Estimates, from a fitted model

# ML-estimated band gap [eV]; ML-estimated enthalpy of formation ΔH_f [eV/atom]; ML-estimated bulk modulus B [GPa]; ML-estimated zero-frequency dielectric constant; ML-estimated Debye temperature θ_D [K]
Tl0.5Cs1.5AgSnSe4, 1.51 -0.74 17.9 10 136
Ta2S5, 0.81 -1.01 41.2 20 236
Gd4Ga0.97Hf0.03SbS9, 2.29 -1.75 65 19 267
Cu2GeSe2.2S0.8, 1.12 -0.31 69 14 262
Sr3Ta2S8, 1.58 -1.72 58 35 254
La2CdO4, 3.93 -3.02 112 25 344
TlCa3Sb2Br3 (Pbcm), 1.44 -1.51 28.4 14 183
LiVCuNi2O6, 2.10 -1.72 108 9 469